# Neural-network predictions for materials that may not exist

- monoclinic Cs2RbNa3Cd2Sn2Au2 (P2_1): ML-r2SCAN hole mass 1.0 mₑ
- ScInO3 (C2/c): ML-r2SCAN hole mass 2.8 mₑ
- C14H12BNO8 (P-1): ML-r²SCAN+rVV10 hole mass 11 mₑ
- Bi8V7MoO32 (C2): ML-r2SCAN hole mass 14 mₑ
- orthorhombic Mg3TaAg3N2O12 (Ama2): ML-r2SCAN hole mass 6 mₑ
- RbSrBr2Cl (Cmcm): ML-r²SCAN+rVV10 hole mass 3 mₑ
- triclinic Lu2MnIrO8 (P-1): ML-r²SCAN+U hole mass 3 mₑ
- MnMoP8 (P-1): ML-r2SCAN hole mass 2.0 mₑ